Surrogate-model predictions

ML-predicted HSE06 predicts that the Cu_Hf–Mg_Hf complex in baddeleyite-type HfO₂ has a pair binding energy (energy released on pairing) for Cu_Hf⁻ + Mg_Hf²⁻ -> (Cu_Hf-Mg_Hf)³⁻ of 0.23 eV.

ML-estimated HSE06 gives the Crᵢ–Mnᵢ complex in wurtzite GaN (P6₃mc) a pair binding energy (energy released on pairing) for Crᵢ⁺ + Mnᵢ⁰ -> (Crᵢ-Mnᵢ)⁺ of 1.04 eV.

estimated HSE06 predicts that the Li_Ga–Fᵢ complex in zinc blende GaP (F4̄3m) has a pair binding energy (energy released on pairing) for Li_Ga⁰ + Fᵢ⁺ -> (Li_Ga-Fᵢ)⁺ of 1.47 eV.